Output of a DFT surrogate (not first-principles results).

formula  space group  theory  electron-phonon resistivity at 300 K [uOhm cm]
TiGa4Co4Ni3  P-3m1  ML-DFT-PBEsol  22.6
Hf4GeC3  P63/mmc  ML-DFT (r2SCAN)  20.6
Mo2Sn12V18Zr13  C2  ML-DFT-PBEsol  212
U3Ac6Se2  I4/mmm  ML-PBEsol+SOC  117